Within ML-hybrid DFT (HSE06), ZnSr₂O₂Se (R3m) is found to have an estimated Eg of 3.28 eV.
Within ML-hybrid DFT (HSE06), CrSbS₂ (C2/c) is found to have an estimated Eg of 0.00 eV.
Within ML-hybrid DFT (HSE06), Mn2Ni5Al (P4/mmm) is found to have an estimated Eg of 0.00 eV.
CrPdO₄ (C2/c) was studied in ML-DD-r2SCANH with spin-orbit coupling, where its estimated Eg equals 2.53 eV.
InLa₃Te₆ (Cmc2₁) was studied in ML-hybrid DFT (HSE06), where its estimated Eg equals 1.61 eV.
SnAs₂O₇ (P2₁) was studied in ML-hybrid DFT (HSE06), where its estimated Eg equals 4.67 eV.
Within ML-hybrid DFT (HSE06), PtGeSb (Pbca) is found to have an estimated Eg of 0.19 eV.
Within ML-hybrid DFT (HSE06), Nb₃Ta₃Ca₄O₁₉ (Pmmm) is found to have an estimated Eg of 3.50 eV.
OsNaRbF₆ (P312) was studied in ML-hybrid DFT (HSE06), where its estimated Eg equals 2.30 eV.
Within ML-hybrid DFT (HSE06), IrNiRa₂O₆ (Fm3̄m) is found to have an estimated Eg of 1.90 eV.
Within ML-hybrid DFT (HSE06), MgSrB₈S₇O₇ (Pm) is found to have an estimated Eg of 4.43 eV.
Hf₅Sc₂O₁₃ (R3) was studied in ML-hybrid DFT (HSE06), where its estimated Eg equals 5.87 eV.